Estimates from a network trained on simulations for known or invented materials (not first-principles results)

We ran ML-r²SCAN + SOC on YBe[BO3(OH)](OH) (P2_1, monoclinic) and found that its conduction spin splitting is 0 meV. We ran ML-r²SCAN + SOC on NaSnSbTe3 (P3m1) and found that its conduction spin splitting is 18 meV.